Surrogate-model predictions

crystal & functional & remark & result \\
\hline
R-3c LaAlO3(0001) on P2/c ScTaO4(010) & ML-r2SCAN+rVV10 & - & work per unit area to separate the interface into two free surfaces 1.62 J/m^2 \\
film of orthorhombic CoB(110) on orthorhombic Al$_{2}$TiO$_{5}$(010) & ML-r2SCAN+rVV10 & this method failed a lab check: work of separation & work per unit area to separate the interface into two free surfaces 1.37 J/m^2 \\
film of tetragonal Ti$_{5}$Si$_{4}$(101) on trigonal BiPO$_{4}$(10$\bar{1}$0) & ML-r2SCAN+rVV10 & this method failed a lab check: work of separation & work per unit area to separate the interface into two free surfaces 1.81 J/m^2 \\
Al$_{3}$Sc(111)/ReB$_{2}$(10$\bar{1}$0) stack & ML-r2SCAN+rVV10 & this method has passed no lab check, and failed one on pairs that react & reversible work per unit area to separate the interface into two free surfaces 4.26 J/m^2 \\
film of D0a Cu$_{3}$Al(001) on tetragonal CaMoO$_{4}$(112) & ML-r2SCAN+rVV10 & this method failed a lab check: work of separation & work per unit area to separate the interface into two free surfaces 0.76 J/m^2 \\
film of monoclinic Pd$_{5}$B$_{2}$(100) on rhombohedral MgPSe$_{3}$(0001) & ML-r2SCAN+rVV10 & this method failed a lab check: work of separation & work per unit area to separate the interface into two free surfaces 1.04 J/m^2 \\
film of rhombohedral Bi(01$\bar{1}$2) on orthorhombic CsCuO(110) & ML-r2SCAN+rVV10 & this method failed a lab check: work of separation & work per unit area to separate the interface into two free surfaces 0.28 J/m^2 \\
film of tetragonal AgAlS$_{2}$(101) on ReO3-type ScF$_{3}$(110) & ML-r2SCAN+rVV10 & - & work per unit area to separate the interface into two free surfaces 1.04 J/m^2 \\